* KTa0.5Nb0.5O3/Sr0.5Ca0.5Sn0.25Ti0.75O3 on LaGaO3(001): an ML model of a dielectric-dependent hybrid+SOC (remark: this method failed a lab check) conduction band offset ΔE_c (positive if lower in the first layer) 0.68 eV
* ordered Cd0.5Zn0.5MnTe2 [I-42m]: ML-DFT-HSE06 estimated band-gap energy 2.51 eV
* TlCd3Bi6Br36F [P-1], at 300 K: ML-r2SCAN+rVV10 lattice thermal conductivity without isotope scattering 0.251 W/(m·K)
* amorphous yttrium lanthanum strontium magnesium oxide (La/(Y+La+Sr+Mg) = 0.22, Sr/(Y+La+Sr+Mg) = 0.18, Mg/(Y+La+Sr+Mg) = 0.16): ML-r2SCAN+rVV10 (remark: a learned potential made the glass) material density 5.01 g/cm^3